ML estimates for real and hypothetical materials (not simulated directly):

Within ML-r2SCAN+rVV10, bilayer CaNiP2Se6 (remark: this method failed a lab check) is found to have an energy per unit area required to separate the layers of 0.251 J/m².
bilayer PdTeSe was studied in ML-r2SCAN+rVV10 (remark: this method failed a lab check), where its energy per unit area required to separate the layers equals 0.597 J/m².
bilayer Mg3Si2Br5(BrH)4 (group 185) was studied in ML-r2SCAN+rVV10 (remark: this method failed a lab check), where its energy per unit area required to separate the layers equals 0.176 J/m².
Within ML-r2SCAN+rVV10, bilayer CrI3 (remark: this method failed a lab check) is found to have an energy per unit area required to separate the layers of 0.212 J/m².
Within ML-r2SCAN+rVV10, bilayer V2GeTe4 (remark: this method failed a lab check) is found to have an energy per unit area required to separate the layers of 0.321 J/m².
bilayer MnSeO3(H2O) was studied in ML-r2SCAN+rVV10 (remark: this method failed a lab check), where its energy per unit area required to separate the layers equals 0.360 J/m².
Within ML-r2SCAN+rVV10, bilayer ZrNI (remark: this method failed a lab check) is found to have an energy per unit area required to separate the layers of 0.261 J/m².
bilayer GeS2 was studied in ML-r2SCAN+rVV10 (remark: this method failed a lab check), where its energy per unit area required to separate the layers equals 0.243 J/m².
bilayer Ga2Se5 was studied in ML-r2SCAN+rVV10 (remark: this method failed a lab check), where its energy per unit area required to separate the layers equals 0.282 J/m².
Within ML-r2SCAN+rVV10, bilayer Sb4Te3Se3 (remark: this method failed a lab check) is found to have an energy per unit area required to separate the layers of 0.310 J/m².
bilayer V2NiSe6 was studied in ML-r2SCAN+rVV10 (remark: this method failed a lab check), where its energy per unit area required to separate the layers equals 0.365 J/m².
bilayer CrCuP2S6 was studied in ML-r2SCAN+rVV10 (remark: this method failed a lab check), where its energy per unit area required to separate the layers equals 0.268 J/m².